Predictions of a model fitted to DFT for known or invented materials:

ML-DFT-HSE06 run on LiScP2Se6 (P-31c), As_{Se} (remark: further charges may be stable) finished: E(−1/0) - E_VBM = 1.19 eV
ML-PBE0 run on BN (P63/mmc), C on B's site (remark: further charges may be stable) finished: E(−1/0) - E_VBM = 5.69 eV
ML-r2SCAN with HSE06 band edges run on Ga8As7P (F-43m), Ge on P's site (remark: further charges may be stable) finished: E(−1/0) - E_VBM = 0.04 eV
ML-DFT-HSE06 run on Ag2MgSnS4 (I-4), Al_{Sn} (remark: further charges may be stable) finished: E(−1/0) - E_VBM = 0.16 eV
ML-DFT-HSE06 run on Bi2GaZrVO9 (Cm), Ga_{Zr} (remark: further charges may be stable) finished: E(−1/0) - E_VBM = 0.53 eV
ML-r2SCAN with HSE06 band edges run on CaB4S7 (Pmn21), B on S's site (remark: further charges may be stable) finished: E(−1/0) - E_VBM = 1.38 eV
ML-DD-RSH-CAM run on MgCd2S3 (P-3), Er on Mg's site (remark: further charges may be stable; 4f levels left out) finished: E(−1/0) - E_VBM = 3.72 eV
ML-r2SCAN with HSE06 band edges run on BaRaAl2O5 (P-1), F on O's site (remark: further charges may be stable) finished: E(−1/0) - E_VBM = 5.01 eV
ML-r2SCAN with HSE06 band edges run on SrWO4 (I41/a), Hf_{W} (remark: further charges may be stable) finished: E(−1/0) - E_VBM = 2.15 eV
ML-r2SCAN+rVV10 with HSE06 band edges run on AgCd2InS4 (I-42m), F_{S} (remark: further charges may be stable) finished: E(−1/0) - E_VBM = 1.71 eV
ML-r2SCAN with HSE06 band edges run on ordered Hf0.75Zr0.25O2 (P1), Cu_{Zr} (remark: further charges may be stable) finished: E(−1/0) - E_VBM = 1.36 eV
ML-DD-RSH-CAM run on CuMg2AlSe4 (I-42m), Te_{Se} (remark: further charges may be stable) finished: E(−1/0) - E_VBM = 3.81 eV
ML-DFT-HSE06 run on MgZrN2 (I41/amd), Al on Zr's site (remark: further charges may be stable) finished: E(−1/0) - E_VBM = 0.00 eV
ML-DD-RSH-CAM run on InB7N8 (Cm), V_{N} (remark: further charges may be stable) finished: E(−1/0) - E_VBM = 4.58 eV
ML-DD-RSH-CAM run on AgTlSnTe4 (I-4), Pb_{Tl} (remark: further charges may be stable) finished: E(−1/0) - E_VBM = 0.28 eV
ML-DFT-HSE06 run on W3Te2S12 (P1), N on Te's site (remark: further charges may be stable) finished: E(−1/0) - E_VBM = 0.65 eV
ML-r2SCAN with HSE06 band edges run on BaRaF4 (Pnma), F_{i} (remark: further charges may be stable) finished: E(−1/0) - E_VBM = 1.99 eV
ML-DD-RSH-CAM run on SrZnF4 (Cmc21), F vacancy (remark: further charges may be stable) finished: E(−1/0) - E_VBM = 8.46 eV
ML-r2SCAN+rVV10 with HSE06 band edges run on K3Ag3As2 (R-3m), Te_{As} (remark: further charges may be stable) finished: E(−1/0) - E_VBM = 1.77 eV
ML-DFT-HSE06 run on half-Heusler DyPtSb, O_{Sb} (remark: further charges may be stable; 4f levels left out) finished: E(−1/0) - E_VBM = 0.26 eV
ML-r2SCAN+rVV10 with HSE06 band edges run on NaTaSe2 (P63/mmc), Ta_{Se} (remark: further charges may be stable) finished: E(−1/0) - E_VBM = 0.75 eV
ML-DD-RSH-CAM run on La2MgZnTe5 (Cmc21), V_{Zn} (remark: further charges may be stable) finished: E(−1/0) - E_VBM = 0.34 eV
ML-r2SCAN with HSE06 band edges run on Cu2Ga2TeS3 (C2), Sn on Te's site (remark: further charges may be stable) finished: E(−1/0) - E_VBM = 0.99 eV
ML-DFT-HSE06 run on CsKMgCl4 (P21/m), V_{K} (remark: further charges may be stable) finished: E(−1/0) - E_VBM = 0.97 eV
ML-DFT-HSE06 run on ordered Ga0.75Al0.25P (P-43m), Mg_{Al} (remark: further charges may be stable) finished: E(−1/0) - E_VBM = 0.06 eV
ML-DFT-HSE06 run on NASICON-type BaZr4(PO4)6, Al_{Zr} (remark: further charges may be stable) finished: E(−1/0) - E_VBM = 0.85 eV
ML-DFT-HSE06 run on tetragonal KBH4, Y_{K} (remark: further charges may be stable) finished: E(−1/0) - E_VBM = 7.48 eV
ML-r2SCAN+rVV10 with HSE06 band edges run on Cu2CdSiTe2Se2 (Fmm2), C on Te's site (remark: further charges may be stable) finished: E(−1/0) - E_VBM = 0.14 eV
ML-r2SCAN with HSE06 band edges run on Na4Cd3CO7 (Cccm), N_{O} (remark: further charges may be stable) finished: E(−1/0) - E_VBM = 2.00 eV
ML-r2SCAN with HSE06 band edges run on TiFeRuSi (F-43m), Al_{Si} (remark: further charges may be stable) finished: E(−1/0) - E_VBM = 0.00 eV
ML-r2SCAN with HSE06 band edges run on ZnGeAs2 (I-42d), As_{Zn} (remark: further charges may be stable) finished: E(−1/0) - E_VBM = 1.01 eV